Sc2HfNb3N6 [C2/m]
functional: ML-r²SCAN
Fermi-level DOS including spin-orbit effects: 0.31 per eV per atom